# Learned estimates of DFT results for possibly hypothetical materials

When Co2HfAl (Fm-3m) is calculated with ML-DFT (r2SCAN), the room-temperature resistivity is 10.3 micro-ohm cm.
We ran ML-DFT (r2SCAN) on Au1 Pd1 Sr2 (P21/m, No. 11) and found that its estimated band gap Eg is 0.00 eV.
We ran ML-r²SCAN+rVV10 on TlCaInCl6 (P-31c) and found that its hole mass is 1.02 m_0.
We ran ML-r²SCAN+rVV10 on TaRuSe4 in bilayer form (remark: this method failed a lab check) and found that its work of separation W_sep is 0.360 J/m2.